{"formula": "Pd5B6", "sg": "Cmmm", "case": "(131) surface", "xc": "ML-r²SCAN", "meta-GGA (r2SCAN) adsorption energy for *H [eV]": -0.5}
{"formula": "HgZnSiS₄(100) slab", "sg": "I-4, tetragonal", "xc": "ML-RPBE", "RPBE ΔE_ads(*N) [eV]": 1.9}